A fitted model's guesses for known or invented materials (not first-principles results)

When ordered Na0.25Li0.75CoC4S4N4 (space group P3m1, trigonal) is calculated with ML-r2SCAN+rVV10, the formation energy is 0.02 eV/atom.

When I4/mmm Sr2ZnN2(001) on P4mm BaTiO3(100) is calculated with ML-r2SCAN+rVV10 (remark: this method failed a lab check), the work of separation is 2.77 J/m².

We ran ML-r2SCAN+U on a (121)-oriented surface of YCrN3 (space group Pnma, orthorhombic) and found that its surface energy is 1.16 J/m2.

When Dy3CuSi4O10 (space group P1, triclinic) is calculated with ML-DFT (r2SCAN), the bulk modulus is 105 GPa.

We ran ML-r2SCAN+rVV10 with HSE06 band edges on a WB(001) (I4_1/amd)/GaSb(100) (F-43m) Schottky contact (remark: this method failed a lab check) and found that its electron barrier is 0.55 eV.

We ran ML-DFT (r2SCAN) on GdLuUBiCl12 (space group Fdd2) and found that its formation energy is -2.15 eV/atom.

When MnAlHgGeSe3 (space group P-1) is calculated with ML-r2SCAN+rVV10, the estimated band gap is 0.78 eV.

We ran ML-DFT (r2SCAN) on glassy Ge–As–Se (23 at.% Ge, 49 at.% As and 28 at.% Se) (remark: a learned potential made the glass) and found that its static dielectric constant is 14.4.

When ZnP2O6 (space group C2/c) is calculated with ML-DFT (r2SCAN) (remark: without LO-TO splitting), the highest zone-center phonon is 1280 cm-1.

We ran ML-r2SCAN+rVV10 on C18H14Cl4CuP4O10 (space group P-1) and found that its hole mass is 14.2 m_e.

We ran ML-r2SCAN+rVV10 on Sr2Sb2Se5 (space group Ima2, orthorhombic) and found that its mean lattice thermal conductivity with one isotope of each element at 300 K by the Boltzmann equation in r2SCAN is 0.71 W/(m K).

When a film of BeAu on β-Ga2O3(100) is calculated with ML-DFT (r2SCAN), the interface energy is -2.43 J/m².